Predictions of a model fitted to DFT for real and hypothetical materials (not first-principles results):

Within ML-r2SCAN+rVV10, non-crystalline Ge–Sb–S (16 at.% Ge, 12 at.% Sb and 72 at.% S) (remark: a learned potential made the glass) is found to have a Young's modulus of 14.5 GPa.

Within ML-r2SCAN+rVV10, non-crystalline Ge–Te–S (33 at.% Ge, 41 at.% Te and 26 at.% S) (remark: a learned potential made the glass) is found to have a Young's modulus of 21.3 GPa.

Within ML-r2SCAN+rVV10, a-Zr–Si (63 at.% Zr and 37 at.% Si, density 2.052 g/cm³) (remark: a learned potential made the glass) is found to have a Young's modulus of 127 GPa.

Within ML-r2SCAN+rVV10, amorphous silicon lanthanum barium oxynitride (La/(Si+La+Ba) = 0.1, Ba/(Si+La+Ba) = 0.1, N/(N+O) = 0.1) (remark: a learned potential made the glass) is found to have a Young's modulus of 73 GPa.

a-Ti–C (79 at.% Ti and 21 at.% C, density 2.599 g/cm³) was studied in ML-r2SCAN+rVV10 (remark: a learned potential made the glass), where its Young's modulus equals 161 GPa.

Within ML-r2SCAN meta-GGA, non-crystalline Mo–N (82 at.% Mo and 18 at.% N) (remark: a learned potential made the glass; the modulus is about 15% above a fully relaxed glass's) is found to have a Young's modulus of 198 GPa.

Within ML-r2SCAN meta-GGA, a-Zr–Ta–Co (74 at.% Zr, 19 at.% Ta and 7 at.% Co) (remark: a learned potential made the glass; the modulus is about 15% above a fully relaxed glass's) is found to have a Young's modulus of 71 GPa.

Within ML-r2SCAN+rVV10, non-crystalline Ge–Sb–Te–Se (26 at.% Ge, 16 at.% Sb, 36 at.% Te and 22 at.% Se) (remark: a learned potential made the glass) is found to have a Young's modulus of 22.3 GPa.

Within ML-r2SCAN+rVV10, non-crystalline Ti0.43Si0.29Al0.28Ox (remark: a learned potential made the glass) is found to have a Young's modulus of 100 GPa.

Within ML-r2SCAN+rVV10, non-crystalline B0.46Al0.29Ge0.25Ox (remark: a learned potential made the glass) is found to have a Young's modulus of 55 GPa.

non-crystalline Sr0.63Zr0.19Si0.18Ox was studied in ML-r2SCAN+rVV10 (remark: a learned potential made the glass), where its Young's modulus equals 66 GPa.

Within ML-r2SCAN+rVV10, non-crystalline Ga–Se (6 at.% Ga and 94 at.% Se) (remark: a learned potential made the glass) is found to have a Young's modulus of 13.0 GPa.

Within ML-r2SCAN+rVV10, non-crystalline Ge–As–Se (31 at.% Ge, 23 at.% As and 46 at.% Se) (remark: a learned potential made the glass) is found to have a Young's modulus of 24.0 GPa.

a-Ni–Zr–Ti (49 at.% Ni, 30 at.% Zr and 21 at.% Ti) was studied in ML-r2SCAN meta-GGA (remark: a learned potential made the glass; the modulus is about 15% above a fully relaxed glass's), where its Young's modulus equals 95 GPa.

amorphous Y48B27Zr25 oxide was studied in ML-r2SCAN+rVV10 (remark: a learned potential made the glass), where its Young's modulus equals 110 GPa.

amorphous Ta60Te40 oxide was studied in ML-r2SCAN+rVV10 (remark: a learned potential made the glass), where its Young's modulus equals 71 GPa.

non-crystalline zirconium aluminum oxynitride (Zr0.86Al0.14O0.965N0.643) was studied in ML-r2SCAN+rVV10 (remark: a learned potential made the glass), where its Young's modulus equals 151 GPa.

Within ML-r2SCAN meta-GGA, a-W–Mo–Al (68 at.% W, 17 at.% Mo and 15 at.% Al) (remark: a learned potential made the glass; the modulus is about 15% above a fully relaxed glass's) is found to have a Young's modulus of 210 GPa.

non-crystalline Al–Si–Te (7 at.% Al, 68 at.% Si and 25 at.% Te) was studied in ML-r2SCAN+rVV10 (remark: a learned potential made the glass), where its Young's modulus equals 60 GPa.

non-crystalline Hf0.69Ge0.22La0.09Ox was studied in ML-r2SCAN+rVV10 (remark: a learned potential made the glass), where its Young's modulus equals 121 GPa.

amorphous Ge31Si7S62 was studied in ML-r2SCAN+rVV10 (remark: a learned potential made the glass), where its Young's modulus equals 20.3 GPa.

non-crystalline Ba0.35Sn0.34Hf0.31Ox was studied in ML-r2SCAN+rVV10 (remark: a learned potential made the glass), where its Young's modulus equals 80 GPa.

amorphous Si75Ta25 oxide was studied in ML-r2SCAN+rVV10 (remark: a learned potential made the glass), where its Young's modulus equals 67 GPa.

a-Ni–Nb (87 at.% Ni and 13 at.% Nb) was studied in ML-r2SCAN meta-GGA (remark: a learned potential made the glass; the modulus is about 15% above a fully relaxed glass's), where its Young's modulus equals 134 GPa.